Q: What does ML-hybrid DFT (HSE06) give for the (100) monoclinic HfP2O6 surface in P21, no. 4 (from the bulk band edges)?
A: The ionization potential is 8.54 eV.

Q: What does ML-hybrid DFT (HSE06) give for the (001) monoclinic TaBi2AgO6 surface in P21/c, no. 14 (from the bulk band edges)?
A: The ionization potential is 5.55 eV.

Q: What does ML-hybrid DFT (HSE06) give for the (110) surface of Ca2CuAlO4 in P4/mmm (from the bulk band edges)?
A: The ionization potential is 5.53 eV.

Task: estimate the ML-hybrid DFT (HSE06) result for the (011) orthorhombic PrTlF4 surface in Pnma, no. 62 (from the bulk band edges) (remark: 4f levels left out).
Answer: ionization potential 6.73 eV

Q: What does ML-hybrid DFT (HSE06) give for the (10-1) surface of MgGeO3 in C2/c (from the bulk band edges)?
A: The ionization potential is 8.45 eV.

Task: estimate the ML-hybrid DFT (HSE06) result for the (100) cubic PtCuRb5F12 surface in Fm-3m, no. 225 (from the bulk band edges).
Answer: ionization potential 7.05 eV

Task: estimate the ML-hybrid DFT (HSE06) result for the (110) cubic Al2CdO4 surface in Fd-3m, no. 227 (from the bulk band edges).
Answer: ionization potential 7.14 eV

Q: What does ML-hybrid DFT (HSE06) give for the (11-20) rhombohedral BiBaS3 surface in R-3, no. 148 (from the bulk band edges)?
A: The ionization potential is 5.17 eV.

Task: estimate the ML-hybrid DFT (HSE06) result for the (001) triclinic NpAuTlS3 surface in P-1, no. 2 (from the bulk band edges).
Answer: ionization potential 5.10 eV

Q: What does ML-hybrid DFT (HSE06) give for the (11-3) monoclinic V3ScBa2O11 surface in P21/c, no. 14 (from the bulk band edges)?
A: The ionization potential is 8.26 eV.

Task: estimate the ML-hybrid DFT (HSE06) result for the (10-14) trigonal SnAs4Se7 surface in P-3m1, no. 164 (from the bulk band edges).
Answer: ionization potential 4.89 eV

Task: estimate the ML-DFT (r2SCAN) result for the (110) orthorhombic YBO2S surface in Cmc21, no. 36 (from the bulk band edges).
Answer: ionization potential 6.00 eV

Task: estimate the ML-DFT (r2SCAN) result for the (21-34) surface of Ta5Al3O15 in R-3 (from the bulk band edges).
Answer: ionization potential 4.14 eV

Q: What does ML-hybrid DFT (HSE06) give for the (213) surface of CuBiTe2 in I-42d (from the bulk band edges)?
A: The ionization potential is 4.86 eV.

Task: estimate the ML-hybrid DFT (HSE06) result for the (11-20) rhombohedral Cu2CoSm6SiS14 surface in R3m, no. 160 (from the bulk band edges) (remark: 4f levels left out).
Answer: ionization potential 5.08 eV

Q: What does ML-hybrid DFT (HSE06) give for the (01-12) rhombohedral Ac3YTl4S8 surface in R-3m, no. 166 (from the bulk band edges)?
A: The ionization potential is 4.83 eV.

Task: estimate the ML-r2SCAN+U result for the (101) surface of Ba2Sr4TiGeO10 in P4/ncc (from the bulk band edges).
Answer: ionization potential 4.80 eV

Q: What does ML-r2SCAN+rVV10 give for the (011) surface of Sr4TeSe2S in Imma (from the bulk band edges)?
A: The ionization potential is 4.88 eV.

Task: estimate the ML-DFT (r2SCAN) result for the (010) monoclinic Cs3TlSe3O12 surface in Cc, no. 9 (from the bulk band edges).
Answer: ionization potential 7.40 eV

Q: What does ML-DFT (r2SCAN) give for the (211) surface of Mn3N4 in Fd-3m (from the bulk band edges)?
A: The ionization potential is 5.35 eV.

Task: estimate the ML-hybrid DFT (HSE06) result for the (11-20) rhombohedral Cd5TeSe4 surface in R3m, no. 160 (from the bulk band edges).
Answer: ionization potential 5.59 eV

Task: estimate the ML-DFT (r2SCAN) result for the (10-10) rhombohedral CeBaF6 surface in R-3, no. 148 (from the bulk band edges).
Answer: ionization potential 9.19 eV

Q: What does ML-hybrid DFT (HSE06) give for the (001) surface of La2MnO5 in Pnma (from the bulk band edges)?
A: The ionization potential is 5.78 eV.

Task: estimate the ML-DFT (r2SCAN) result for the (0001) rhombohedral NiZnC2O6 surface in R-3, no. 148 (from the bulk band edges).
Answer: ionization potential 6.62 eV